Neural-network predictions for real and hypothetical materials (not simulated directly).

ML-r²SCAN run on amorphous Zr0.6Si0.32Ta0.08O2.04 (remark: a learned potential made the glass) finished: static dielectric constant = 15
ML-r²SCAN run on amorphous Nb0.34Ta0.31Ti0.24Si0.11O2.325 (remark: a learned potential made the glass) finished: static dielectric constant = 19
ML-r²SCAN run on amorphous Ba0.19Se0.69S0.12 (remark: a learned potential made the glass) finished: static dielectric constant = 13
ML-r²SCAN run on amorphous Zr0.48Y0.27Hf0.23Nb0.02O1.875 (remark: a learned potential made the glass) finished: static dielectric constant = 22